Calculated results with some random noise added

When interstitial Au atoms with charge -1 in La2O3 (hexagonal) is calculated with approximate r2SCAN (remark: In r2SCAN a form with the displaced host atom further from the guest, or the host further rearranged, lies up to 0.2 eV below the lowest compact form), the rate-limiting migration barrier (within the (0 0 1) plane) is 0.91 eV.
We ran approximate r2SCAN on vacancy-mediated S diffusion in LiTaO3 [R3c] (rhombohedral, on O's site, paired with a vacancy of O, charge +2) (remark: The lowest form's or the saddle's largest moves, in the smaller cell and then in HSE06, add up to over 0.8 Å, so HSE06's value is less sure) and found that its migration barrier (within the (0 0 1) plane) is 2.28 eV.
We ran approximate r2SCAN on As_int^-1 in Si3N4 (β-phase) and found that its energy barrier for diffusion (excluding formation) (along [0 0 1]) is 0.54 eV.
When aluminum migration by the interstitial mechanism in GaAs [F-43m] (zinc-blende, charge +1) is calculated with approximate r2SCAN, the migration enthalpy (in all three dimensions) is 0.98 eV.
When Be migration by the vacancy mechanism in YOF [R-3m] (rhombohedral, on Y's site, paired with a vacancy of Y, charge -4) is calculated with approximate r2SCAN (remark: The guest and the vacancy have formal charges of one sign, so they may repel, and be kept together only by the definition; The lowest form's or the saddle's largest moves, in the smaller cell and then in HSE06, add up to over 0.8 Å, so HSE06's value is less sure), the long-range migration barrier (within the (0 0 1) plane) is 2.87 eV.
We ran approximate HSE06 on Ni interstitial in charge state +2 in HfSiO4 (zircon-type, unpaired electrons: 2) and found that its kinetic barrier to long-range diffusion (along [0 0 1]) is 0.92 eV.
We ran approximate r2SCAN on Ta-site Ru with an adjacent Ta vacancy in WC-type TaN (remark: 2 of the search's elastic bands or relaxations gave no result, which could hide a lower path) and found that its migration barrier (within the (0 0 1) plane) is 3.69 eV.
We ran approximate r2SCAN on the +3 state of Co(i) in TiO2 (anatase, unpaired electrons: 2) and found that its migration barrier (in all three dimensions) is 1.03 eV.
We ran approximate r2SCAN on migration of interstitial chromium in SnO [P4/nmm] (tetragonal, charge +1, unpaired electrons: 3) (remark: If the spin changes on the way, to 5 unpaired electrons, the barrier in r2SCAN could be as low as 1.24 eV; If the spin changes on the way, to 5 unpaired electrons, the barrier in HSE06 could be as low as 1.06 eV) and found that its activation energy for migration (within the (0 0 1) plane) is 2.12 eV.
We ran approximate r2SCAN on As-site Sb with an adjacent As vacancy with charge -1 in AlAs (zinc-blende) and found that its migration barrier (in all three dimensions) is 3.23 eV.
When mobile interstitial K carrying total charge +1 in YF3 [Pnma] (orthorhombic) is calculated with approximate HSE06, the migration barrier (along [0 1 0]) is 1.07 eV.
When In_Ga–V_Ga pair carrying total charge -3 in Ga2O3 [C2/m] (β-phase) is calculated with approximate r2SCAN (remark: The r2SCAN search in the smaller supercell gave a path whose top lies 0.4 eV above this path's highest saddle in that same cell), the migration barrier (along [0 1 0]) is 1.73 eV.
We ran approximate r2SCAN on the interstitial Ag atom in the 0 charge state in cubic BN (unpaired electrons: 1) and found that its hopping barrier for long-range diffusion (in all three dimensions) is 2.72 eV.
We ran approximate HSE06 on Co_i in the 0 charge state in SiC [P63mc] (4H, unpaired electrons: 1) and found that its rate-limiting migration barrier (within the (0 0 1) plane) is 1.22 eV.
We ran approximate r2SCAN on Ir-site Ti with an adjacent Ir vacancy in Ir [Fm-3m] (fcc) and found that its migration barrier (in all three dimensions) is 3.07 eV.
We ran approximate HSE06 on magnesium hopping via vacancies in ZnTe [F-43m] (zinc-blende, on Zn's site, paired with a vacancy of Zn, charge -2) and found that its long-range migration barrier (in all three dimensions) is 1.25 eV.